Surrogate-model predictions

* ceria (CeO2) (Fm-3m), B on Ce's site next to Hf on Ce's site: ML-HSE binding energy (positive if they attract) (B_Ce(-2) + Hf_Ce(0) → B_Ce–Hf_Ce(-2)) 0.27 eV
* HfSiO4 (I41/amd), Y replacing Si paired with Cl replacing O: ML-estimated HSE binding energy (positive if they attract) (Cl_O(-1) + Y_Si(-1) → Cl_O–Y_Si(-2)) 0.23 eV